* AlN(000-1) covered by YAs: ML-r2SCAN with HSE06 band edges (remark: this method failed a lab check) electron barrier height 2.6 eV